ML estimates for known or invented materials (not first-principles results):

With ML-r2SCAN, we obtain for PtIn2 on GaAs(110) an interface energy of 1.0 J/m².
Calculations on an YIr₂/cadmium telluride (001) stack with ML-r2SCAN yield an interface energy of 0.5 J/m².
With ML-r2SCAN, we obtain for a Nb₃Ga/SiGe(001) stack an interface energy of 0.4 J/m².
With ML-r2SCAN, we obtain for W on α-Ga2O3(11-20) an interface energy of -0.2 J/m².
With ML-r2SCAN, we obtain for a hafnium disilicide/Cd₂SeTe(001) stack an interface energy of -0.1 J/m².
Calculations on a PdBi₂/4H-SiC(0001) stack with ML-r2SCAN yield an interface energy of 1.4 J/m².
Calculations on NbC on ZnO(10-10) with ML-r2SCAN yield an interface energy of 0.0 J/m².
With ML-r2SCAN, we obtain for an YGe/aluminum nitride (0001̄) stack an interface energy of 1.8 J/m².
With ML-r2SCAN, we obtain for a ruthenium/diamond(110) stack an interface energy of 4.3 J/m².
With ML-r2SCAN, we obtain for a ScPt₃/diamond(110) stack an interface energy of 4.4 J/m².
Calculations on a trimolybdenum silicide/InAlAs₂(001) stack with ML-r2SCAN yield an interface energy of 1.5 J/m².
Calculations on an Er₅Si₃/cadmium selenide (0001) stack with ML-r2SCAN yield an interface energy of -1.6 J/m².
Calculations on a ZrMo₂/silicon(110) stack, with Ir segregation with ML-r2SCAN yield an interface energy of -0.4 J/m².
With ML-r2SCAN, we obtain for a LaCu₂/3C-SiC(110) stack an interface energy of 1.6 J/m².
With ML-r2SCAN, we obtain for a nickel disilicide/H-terminated diamond(111) stack an interface energy of 0.2 J/m².
With ML-r2SCAN, we obtain for an Yb₃Ge₅/gallium arsenide (001) stack an interface energy of 0.1 J/m².
Calculations on a Ti₄P₃/gallium arsenide (001) stack with ML-r2SCAN yield an interface energy of 0.8 J/m².
Calculations on a V₃Sb/SiGe(110) stack with ML-r2SCAN yield an interface energy of 0.8 J/m².
Calculations on a Nb₃Ga₂/aluminum arsenide (110) stack with ML-r2SCAN yield an interface energy of 1.2 J/m².
With ML-r2SCAN, we obtain for a Ru₂B₃/zinc oxide (0001̄) stack an interface energy of 0.3 J/m².
With ML-r2SCAN, we obtain for CaAu5 on diamond(111) an interface energy of 3.6 J/m².
With ML-r2SCAN, we obtain for an Au₅Sn/AlGaAs₂(110) stack an interface energy of 0.4 J/m².
Calculations on a scandium arsenide/3C-SiC(001) stack with ML-r2SCAN yield an interface energy of 2.3 J/m².
With ML-r2SCAN, we obtain for TiPt3 on GaP(110) an interface energy of 0.7 J/m².
Calculations on a molybdenum monoboride/zinc sulfide (001) stack with ML-r2SCAN yield an interface energy of 1.9 J/m².
With ML-r2SCAN, we obtain for an yttrium dicarbide/CdZnTe₂(110) stack an interface energy of -0.3 J/m².
Calculations on a LaPd₃/AlGaN₂(101̄0) stack with ML-r2SCAN yield an interface energy of 1.0 J/m².
With ML-r2SCAN, we obtain for a copper diselenide/silicon(111) stack, with Se segregation an interface energy of -0.1 J/m².
With ML-r2SCAN, we obtain for ZrSi on β-Ga2O3(001) an interface energy of -1.5 J/m².
With ML-r2SCAN, we obtain for Ni3Sb on ZnO(0001) an interface energy of 1.1 J/m².
With ML-r2SCAN, we obtain for Zr5Ge3 on AlGaN2(10-10) an interface energy of 0.8 J/m².
With ML-r2SCAN, we obtain for an YIn/InGaP₂(110) stack an interface energy of -0.9 J/m².